Estimates for ideal, clean interfaces

ML-r²SCAN+rVV10 predicts that As(0001) with a Hf(10-10) overlayer has an interface separation energy of 2.9 J/m2. ML-r²SCAN+rVV10 predicts that P63/mmc V2GaC(0001) on P-62m TaN(10-11) has an interface separation energy of 4.4 J/m2. ML-r²SCAN+rVV10 gives P6/mmm ThNi2(10-11) on Pmc21 AlGaN2(110) [wurtzite (10-10)] (remark: this method failed a lab check: work of separation) an interface separation energy of 2.9 J/m2. ML-r²SCAN+rVV10 gives Hf2N2S(0001) with a TiSi(001) overlayer (remark: this method failed a lab check: work of separation) an interface separation energy of 2.3 J/m2. ML-r²SCAN+rVV10 gives Cr3C(001) with a Pt2Ge(10-10) overlayer an interface separation energy of 5 J/m2. ML-r²SCAN+rVV10 gives Bi2OS2(001) with a ZnAl2Se4(100) overlayer an interface separation energy of 0.2 J/m2. ML-r²SCAN+rVV10 gives CoAl(110) on NiSi(011) (remark: this method has passed no lab check, and failed one on pairs that react) a work of interfacial separation per unit area of 3.6 J/m2. ML-r²SCAN+rVV10 predicts that ScBO3(10-11) with a Sr2Ru3O10(100) overlayer (remark: this method failed a lab check: work of separation) has an interface separation energy of 0.8 J/m2.